Machine-learning estimates, not calculations

Compound	Space group	Case	Theory	Result
monoclinic ZrO2	P21/c	S-on-O substitution neighboring F in an interstitial position	ML-estimated HSE06	binding energy of the complex (isolated defects minus complex) for S_O^0 + F_i^- → (S_O–F_i)^- 0.49 eV
hexagonal La2O3	P-3m1	N-on-O substitution neighboring a P-on-O substitution	surrogate HSE06	binding energy of the complex (isolated defects minus complex) for N_O^- + P_O^+ → (N_O–P_O)^0 1.24 eV
diamond cubic Si	Fd-3m	P on Si's site next to interstitial Li	ML-HSE06	binding energy of the complex (isolated defects minus complex) for P_Si^+ + Li_i^+ → (P_Si–Li_i)^2+ -0.55 eV
wurtzite ZnO	-	O-on-Zn antisite neighboring a Zr-on-Zn substitution	surrogate HSE06	binding energy of the complex (isolated defects minus complex) for O_Zn^2- + Zr_Zn^2+ → (O_Zn–Zr_Zn)^0 2.64 eV
cubic Sc2O3	-	Br-on-O substitution neighboring N in an interstitial position	ML-estimated HSE06	binding energy of the complex (isolated defects minus complex) for Fermi level in the middle of the gap 0.52 eV
wurtzite GaN	-	As-on-N substitution neighboring Mn in an interstitial position	ML-HSE06	binding energy of the complex (isolated defects minus complex) for Fermi level at the valence band maximum 0.02 eV
beta-Si3N4	-	Sn-on-Si substitution neighboring H in an interstitial position	ML-predicted HSE06	binding energy of the complex (isolated defects minus complex) for neutral pair from neutral constituents 0.37 eV
ZnGaInO4	P2/m	Mn-on-Zn substitution neighboring a Sn-on-Ga substitution, an ordered alloy	ML-HSE06	binding energy of the complex (isolated defects minus complex) for neutral pair from neutral constituents 0 eV
rutile SnO2	-	La-on-Sn substitution neighboring a Mg-on-Sn substitution	estimated HSE06	binding energy of the complex (isolated defects minus complex) for Fermi level in the middle of the gap 0.43 eV
zinc-blende ZnS	F-43m	C in an interstitial position neighboring H in an interstitial position	ML-estimated HSE06	binding energy of the complex (isolated defects minus complex) for Fermi level at the conduction band minimum 0.36 eV
Ge-I	-	substitutional Ni dopant neighboring a substitutional P dopant	ML-predicted HSE06	binding energy of the complex (isolated defects minus complex) for Ni_Ge^2- + P_Ge^+ → (Ni_Ge–P_Ge)^- 0.85 eV
alpha-Al2O3	R-3c	Ga-on-O substitution neighboring a Ge-on-Al substitution	estimated HSE06	binding energy of the complex (isolated defects minus complex) for neutral pair from neutral constituents 3.65 eV
α-quartz SiO2	P3221	O monovacancy neighboring F in an interstitial position	ML-predicted HSE06	binding energy of the complex (isolated defects minus complex) for neutral pair from neutral constituents 3.03 eV
zinc-blende GaAs	F-43m	Al-on-Ga substitution neighboring a Sr-on-Ga substitution	ML-HSE06	binding energy of the complex (isolated defects minus complex) for Al_Ga^0 + Sr_Ga^0 → (Al_Ga–Sr_Ga)^0 0.12 eV
zinc-blende Si0.5Ge0.5	F-43m	Cr-on-Ge substitution neighboring a P-on-Si substitution, an ordered alloy	ML-estimated HSE06	binding energy of the complex (isolated defects minus complex) for Cr_Ge^0 + P_Si^+ + e⁻ → (Cr_Ge–P_Si)^0 0.43 eV
monoclinic HfO2	-	Cu-on-Hf substitution neighboring a La-on-Hf substitution	ML-HSE06	binding energy of the complex (isolated defects minus complex) for neutral pair from neutral constituents 1.47 eV